Estimates, from a fitted model

# ML-estimated band gap [electron-volts]; ML-estimated volume per atom [Å³]; ML-estimated bulk modulus [GPa]; ML-estimated hardness [GPa]; ML-estimated ΔH_f [eV/atom]
Cu6 Ir1 Mo1 S8 1.09, 18.18, 74, 2.8, -0.41
Sr$_{0.808}$Ba$_{0.202}$AgSb 0.70, 28.4, 45, 2.2, -0.77
Lu$_{6}$ReO$_{11.95}$N$_{0.05}$ 1.68, 12.86, 160, 11, -3.4
O1 Pd1 Se1 1.08, 16.62, 56, 3.8, -0.46
Bi$_{1.43}$Sb$_{0.57}$Te$_{1.7}$Se$_{1.3}$ 0.22, 30.9, 43, 0.75, -0.20
P4mm MnZr$_{0.13}$Ge$_{0.87}$O$_{3}$ 3.68, 11.91, 140, 7.2, -2.1
As2 Se5 1.80, 27.0, 14, 0.48, -0.08
Nd0.04La1.96In0.33SbTe5 0.48, 32.2, 44, 1.5, -1.2